Si0.84375Ge0.15625/AlAs on GaAs0.25P0.75(001) / ML-HSE06 + spin-orbit coupling (remark: this method failed a lab check) / valence band offset ΔEv (positive if lower in the second layer) 0.32 eV
Ni(110)–1L GaSe interface / ML-r2SCAN+rVV10 / ideal work of separation (unrelaxed) 1.13 J m⁻²
amorphous Nb47As14S39 (at.%) / ML-r2SCAN with HSE06's shift (remark: a learned potential made the glass; this method failed a lab check) / predicted Tauc optical gap 2.39 eV
film of TiO2(101) (I41/amd) on KI(110) (Fm-3m) / ML-r2SCAN+rVV10 with HSE06 band edges / valence band offset ΔEv (positive if lower in the substrate) -1.90 eV
NaNiUS3 [Cmcm, orthorhombic] / ML-r2SCAN / plasma frequency 1.20 eV
amorphous Ge19Si10As28Te43 (at.%) / ML-r2SCAN with HSE06's shift (remark: a learned potential made the glass; this method failed a lab check) / predicted Tauc optical gap 0.71 eV
amorphous (HfO2)0.92(MgO)0.08 / ML-r2SCAN+rVV10 (remark: a learned potential made the glass) / density ρ 9.21 g/cm3
UPaBr8 [P42/nnm, tetragonal] / ML-r2SCAN+rVV10 / average electron effective mass 9.5 m0
SbBi on amorphous SiO2 / ML-r2SCAN (remark: a learned potential made the glass) / work of separation W_sep without relaxation 0.07 J m⁻²
film of Bi2O2Se(103) (I4/mmm) on K2PtS2(011) (Immm) / ML-r2SCAN+rVV10 with HSE06 band edges / valence band offset ΔEv (positive if lower in the substrate) -0.44 eV
P-62m TaN(10-10) on I-4 ZnIn2Se4(100) / ML-r2SCAN+rVV10 with HSE06 band edges (remark: this method failed a lab check) / n-type barrier height 0.46 eV
AuSn2 [Fm-3m, cubic], Sn interstitial migration, path: the easiest / ML-r2SCAN on a learned potential's paths / Em 0.19 eV